Properties predicted by machine learning for real and hypothetical materials (not simulated directly):

compound	space group	system	method	remark	result
BiIn<sub>2</sub>Te<sub>4</sub>	R-3m, #166	-	ML-r2SCAN meta-GGA	-	orientation-averaged linear expansion coefficient α(300 K) 16.3 ppm/K
Cs<sub>3</sub>K<sub>4</sub>Rb<sub>7</sub>BaCl<sub>16</sub>	P-62c, #190	-	ML-r2SCAN+rVV10	-	estimated bandgap energy 5.34 eV
Sr<sub>2</sub>Ca<sub>5</sub>Mg	I4/mmm, #139	-	ML-r2SCAN meta-GGA	-	unscreened plasma frequency 2.99 eV
Sc<sub>2</sub>PtGe	Amm2, #38	-	ML-r2SCAN meta-GGA	-	estimated bandgap energy 0.00 eV
TlCdBr<sub>3</sub>	Pnma, #62	-	ML-r2SCAN+U+rVV10 and HSE06	-	static dielectric constant 13.5
MgRh on 3C-SiC(110)	-	-	ML-r2SCAN with HSE06 band edges	this method failed a lab check	Schottky barrier to the conduction band 0.74 eV
YSc<sub>3</sub>Ga<sub>12</sub>N<sub>16</sub>	Fmm2, #42	point defect Ga<sub>N</sub>	ML-r2SCAN with HSE06 band edges	further charges may be stable	(0/-) thermodynamic transition level above the valence band edge 2.37 eV
a-SiO<sub>2</sub>–Mo<sub>3</sub>Ca interface	-	-	ML-r2SCAN meta-GGA	a learned potential made the glass; this method failed a lab check	EWF 3.08 eV
Al9As2Ru4Pt6	P321	(21-31) surface	ML-RPBE	-	RPBE ΔE<sub>ads</sub>(*C) 2.71 eV
AgNiTe4	P2/c	-	ML-r2SCAN meta-GGA	-	shear modulus 19.7 GPa
Y2CoZn	P21/m	-	ML-r2SCAN meta-GGA	-	K<sub>0</sub> 61 GPa
junction between CdSSe (Se fraction 0.5) and In<sub>0.5</sub>Ga<sub>0.5</sub>As<sub>0.6875</sub>Sb<sub>0.3125</sub>, pseudomorphic on InP(001)	-	-	ML-HSE06+SOC	this method failed a lab check	conduction band offset (In<sub>0.5</sub>Ga<sub>0.5</sub>As<sub>0.6875</sub>Sb<sub>0.3125</sub> relative to CdS<sub>0.5</sub>Se<sub>0.5</sub>) 0.13 eV
PtSr on amorphous SiO2	-	-	ML-r2SCAN meta-GGA	a learned potential made the glass; this method failed a lab check	EWF 2.94 eV
amorphous Ni23Ti24Cu37P16	-	-	ML-r2SCAN meta-GGA	a learned potential made the glass	mass density (ρ) 7.03 g/cc
P63/mmc RhTe(10-11) on Fm-3m Rb2Te(111)	-	-	ML-r2SCAN+rVV10	this method failed a lab check	W<sub>sep</sub> 0.55 J/m²
HV<sub>4</sub>O<sub>10</sub>	C2/m, #12	-	ML-r2SCAN+U+rVV10	-	hole effective mass 5.5 m0